# Neural-network predictions for real and hypothetical materials (not calculations)

ML-r2SCAN meta-GGA run on In₃AlNi₂Y₃ (P4mm, #99) finished: plasmonic figure of merit −ε′/ε″ at 633 nm = 0.06
ML-r2SCAN meta-GGA run on Ru₂In₃ZnSr₃ (C2/m, #12) finished: plasmonic figure of merit −ε′/ε″ at 633 nm = 0.21